Rough figures, taken from calculations and perturbed at random.

Modelling a Zr_Hf-Sr_Hf pair in orthorhombic HfO₂ (hafnium oxide) (Pca2₁) with approximate r²SCAN, one finds that the metastable (2-/-) thermodynamic transition level above the valence band edge is about -0.14 eV.
For a system consisting of a V_O-F_O pair in sinoite (disilicon dinitride oxide) (remark: at or just beyond a band edge in HSE06), the approximate PBE0 (3-/2-) thermodynamic transition level below the conduction band edge is about 0.9 eV.
[approximate r2SCAN+rVV10] The separation work for the interface between Ca(001) and Ta-terminated Ta₂N(0001) is 2.1 J/m2.
For Zr migration by the interstitial mechanism in InP (F-43m, zinc-blende, charge +4), the energy barrier for three-dimensional migration at the approximate HSE level of theory is 2.04 eV.
Checked the approximate HSE impurity energy at the interface relative to the Si interior for Sn incorporated on Ge or Si sites at the boundary between the Si₀.₇₅Ge₀.₂₅ layer and the underlying Si(001) (1.69×10¹⁴ atoms/cm²) (remark: the alloy is an ordered stand-in) and got about 0.01 eV.
What does approximate HSE give for the energy barrier for three-dimensional migration of vacancy-assisted diffusion of substitutional Cl on O sites in cubic Y₂O₃ (yttrium oxide) (Ia-3, bixbyite, +3 charge state)? about 1.62 eV.
